Learned estimates of DFT results for known or invented materials (not first-principles results):

When FeSb glass (atomic ratio Fe:Sb = 10:90) is calculated with ML-r2SCAN with HSE06's shift (remark: a learned potential made the glass; this method failed a lab check), the estimated Eg (Tauc) is 0.62 eV.
When gallium potassium tungsten oxide glass (K/(Ga+K+W) = 0.34, W/(Ga+K+W) = 0.21) is calculated with ML-r2SCAN with HSE06's shift (remark: a learned potential made the glass; this method failed a lab check), the estimated Eg (Tauc) is 4.45 eV.
When YHfZnON glass (25.1 at.% Y, 12.5 at.% Hf, 2.8 at.% Zn, 47.6 at.% O and 11.9 at.% N) is calculated with ML-r2SCAN with HSE06's shift (remark: a learned potential made the glass; this method failed a lab check), the estimated Eg (Tauc) is 3.76 eV.
We ran ML-r2SCAN with HSE06's shift on Ge-Te-Si glass (34 at.% Te and 11 at.% Si, balance Ge) (remark: a learned potential made the glass; this method failed a lab check) and found that its estimated Eg (Tauc) is 0.47 eV.
When Se-Ge-Si glass (11 at.% Ge and 9 at.% Si, balance Se) is calculated with ML-r2SCAN with HSE06's shift (remark: a learned potential made the glass; this method failed a lab check), the estimated Eg (Tauc) is 1.70 eV.
When SiAlTaKON glass (19.7 at.% Si, 13.1 at.% Al, 4.5 at.% Ta, 3.7 at.% K, 32.4 at.% O and 26.5 at.% N) is calculated with ML-r2SCAN with HSE06's shift (remark: a learned potential made the glass; this method failed a lab check), the estimated Eg (Tauc) is 4.09 eV.
We ran ML-r2SCAN with HSE06's shift on HfYON glass (21.6 at.% Hf, 19.9 at.% Y, 29.2 at.% O and 29.2 at.% N) (remark: a learned potential made the glass; this method failed a lab check) and found that its estimated Eg (Tauc) is 3.22 eV.
We ran ML-r2SCAN with HSE06's shift on Te-S-Ga glass (24 at.% S and 9 at.% Ga, balance Te) (remark: a learned potential made the glass; this method failed a lab check) and found that its estimated Eg (Tauc) is 0.58 eV.
When amorphous Mg17Te40Se43 is calculated with ML-r2SCAN with HSE06's shift (remark: a learned potential made the glass; this method failed a lab check), the estimated Eg (Tauc) is 0.96 eV.
When amorphous Ta36La36Ti28 oxide is calculated with ML-r2SCAN with HSE06's shift (remark: a learned potential made the glass; this method failed a lab check), the estimated Eg (Tauc) is 4.55 eV.
When silicon zirconium aluminum oxide glass (Si0.79Zr0.16Al0.05O1.975) is calculated with ML-r2SCAN with HSE06's shift (remark: a learned potential made the glass; this method failed a lab check), the estimated Eg (Tauc) is 6.03 eV.
When Se-Sb-Te glass (17 at.% Sb and 14 at.% Te, balance Se) is calculated with ML-r2SCAN with HSE06's shift (remark: a learned potential made the glass; this method failed a lab check), the estimated Eg (Tauc) is 0.99 eV.